Predictions of a model fitted to DFT for known or invented materials (not simulated directly)

Compound & Method & Remark & Result \\
\hline
amorphous Ga₂₄.₆Ta₁₂.₆O₅₁.₅N₁₁.₃ & ML-r2SCAN meta-GGA & a learned potential made the glass & formation energy per atom -2.21 eV per atom \\
amorphous 88.1SiO$_{2}$-8.3SrO-3.6Ta$_{2}$O$_{5}$ (mol%) & ML-r2SCAN meta-GGA & a learned potential made the glass & estimated band gap including tail states 4.13 eV \\